Formula	Symmetry	Theory	Estimated band gap including spin-orbit coupling [eV]
Sr$_3$BMnO$_6$	#14	ML-hybrid DFT (HSE06)	3.07
RbSbSc2O6	Cc	ML-hybrid DFT (HSE06)	5.15
RbBa2Zn2F9	R3m	ML-hybrid DFT (HSE06)	7.42
Eu(OH)Cl	P63mc	ML-DFT (r2SCAN)	0.32
CaMnAl3Tl2O10	R3m	ML-DFT (r2SCAN)	0.80
AgTaN2	C2/c	ML-DFT (r2SCAN)	1.44
CaLa$_2$TiGa$_4$Sn$_4$O$_{16}$	#2	ML-GW (G0W0 from r2SCAN)	3.60
rhombohedral Cu<sub>3</sub>CeTe<sub>3</sub>	R-3, rhombohedral	ML-hybrid DFT (HSE06)	1.25